Estimated by a model fitted to DFT

Compound; Method; Remark; Work of separation [J/m²]
Pnma NiGe(101) on P-4m2 AlInP2(112) [zincblende (110)]; estimated r2SCAN+rVV10; this method failed a lab check: work of separation; 1.7
film of tetragonal Ti5Si4(001) on cubic LaMg(110); estimated r2SCAN+rVV10; -; 2.5
film of orthorhombic HfGe2(010) on tetragonal MnPd(101); estimated r2SCAN+rVV10; -; 3
film of cubic Rb2Se(110) on tetragonal CuAlSe2(110); estimated r2SCAN+rVV10; -; 0.8
film of hexagonal BaAg5(0001) on hexagonal TaS2(0001); estimated r2SCAN+rVV10; -; 1.7
film of hexagonal Pm(0001) on tetragonal CaZnF4(101); estimated r2SCAN+rVV10; this method failed a lab check: work of separation; 1.9
film of tetragonal TiAlN2(001) [rock salt (100)] on monoclinic Zn2V2O7(021); estimated r2SCAN+rVV10; this method failed a lab check: work of separation; 1.7
film of TaN(11-20) [P-6m2] on hexagonal Co(10-10); estimated r2SCAN+rVV10; -; 3.8
film of cubic YB6(110) on cubic RuSi(110); estimated r2SCAN+rVV10; this method failed a lab check: work of separation; 3
film of orthorhombic SrSn(001) on rhombohedral CaCO3(10-11); estimated r2SCAN+rVV10; this method failed a lab check: work of separation; 0.8
film of cubic NiSi2(110) on tetragonal PdS(110); estimated r2SCAN+rVV10; this method failed a lab check: work of separation; 1.5
film of hexagonal Ti2AlC(0001) on orthorhombic LaGaO3(100); estimated r2SCAN+rVV10; this method failed a lab check: work of separation; 3.4
film of tetragonal FePt(100) on cubic Li(110); estimated r2SCAN+rVV10; -; 3.4
film of cubic CoSi2(111) on cubic YSb(100); estimated r2SCAN+rVV10; -; 1.4
film of cubic Fe3O4(100) on monoclinic BiS2(10-1); estimated r2SCAN+rVV10; this method failed a lab check: work of separation; 1.1
film of cubic MgIn2S4(100) on cubic AlP(100); estimated r2SCAN+rVV10; -; 2.2
Pnma BiF3(010) on F-43m YPtSb(100); estimated r2SCAN+rVV10; -; 1
Pm-3m CsPbCl3(100) on P4/nmm Ba2OTe(001); estimated r2SCAN+rVV10; -; 0.4
film of hexagonal BaAg5(0001) on hexagonal Nb2GaC(0001); estimated r2SCAN+rVV10; -; 3
SnO(001) (litharge structure)/Al3Sc(111) interface; estimated r2SCAN+rVV10; this method failed a lab check: a work of adhesion's change between two substrates; 0.7
Cd(0001) on Sr-ended SrZrO3(010) (orthorhombic perovskite structure); estimated r2SCAN+rVV10; this method failed a lab check: a work of adhesion's change between two substrates; 0.7
film of rhombohedral ZnTiO3(0001) on hexagonal CdSe(0001)A; estimated r2SCAN+rVV10; -; 0.7
Si-terminated Ti3SiC2(0001) (312 MAX structure)/Os(0001) interface; estimated r2SCAN+rVV10; this method has passed no lab check, and failed one on pairs that react; 4.6
Pm-3m SrTl(100) on F-43m ZnTe(110); estimated r2SCAN+rVV10; this method failed a lab check: work of separation; 1.1